According to ML-r²SCAN+rVV10, Ba2IrSi (R3m, rhombohedral) has an unscreened free-electron (Drude) plasma energy of 3.1 eV. According to ML-r²SCAN, Y2Si5Pd2Ru3Pt3 (C2/m) has an unscreened free-electron (Drude) plasma energy of 3.0 eV. At the ML-r²SCAN level, Ta3MnFe2 (P4/mmm) shows an unscreened free-electron (Drude) plasma energy of 4.1 eV. According to ML-r²SCAN+rVV10, AgTe4V2 (I41/amd, tetragonal) has an unscreened free-electron (Drude) plasma energy of 1.7 eV. At the ML-r²SCAN level, WMo2Ni3Pd3 (Pmmn) shows an unscreened free-electron (Drude) plasma energy of 4.0 eV. At the ML-r²SCAN level, CNiSnTi (P6/mmm, hexagonal) shows an unscreened free-electron (Drude) plasma energy of 4.4 eV. According to ML-r²SCAN, Mg8Ni3Yb3 (Immm, orthorhombic) has an unscreened free-electron (Drude) plasma energy of 3.4 eV. At the ML-r²SCAN level, GaPt2Rh (Fmmm, orthorhombic) shows an unscreened free-electron (Drude) plasma energy of 3.6 eV.